At the ML-HSE06 + spin-orbit coupling level, the interface of MgS with InP (substrate: GaSb(001)) (remark: this method failed a lab check) shows a CBO (second layer relative to the first layer) of -0.98 eV.
According to ML-HSE06 + spin-orbit coupling, the interface of In0.125Al0.0625Ga0.8125As with Ga0.125In0.875P (substrate: GaAs0.25P0.75(110)) (remark: this method failed a lab check) has a CBO (second layer relative to the first layer) of -0.22 eV.
At the ML-HSE06 + spin-orbit coupling level, the interface of Ga0.5In0.5As with HgSe (substrate: InP(001)) (remark: this method failed a lab check) shows a CBO (second layer relative to the first layer) of -0.71 eV.
At the ML-HSE06 + spin-orbit coupling level, the interface of MgS with Hg0.25Zn0.1875Mg0.5625S (substrate: GaAs(001)) (remark: this method failed a lab check) shows a CBO (second layer relative to the first layer) of -1.03 eV.